Properties predicted by machine learning for possibly hypothetical materials (not simulated directly)

Sc7Au2S2 [No. 44] / ML-r2SCAN / plasma frequency: 2.2 eV
CaLa8Rh4 [No. 87] / ML-r2SCAN / plasma frequency: 2.1 eV